Approximate values from a learned model (not first-principles results).

barium platinum arsenide (BaPt2As2) (P2/m, No. 10), Pt and Ba on each other's sites, charge: 0
functional: ML-r2SCAN
energy cost of swapping two nearby atoms: 4.04 eV

lanthanum bismuth oxide (La3BiO7) (Cmcm, No. 63), La and Bi on each other's sites, charge: 0
functional: ML-r2SCAN
energy cost of swapping two nearby atoms: 1.79 eV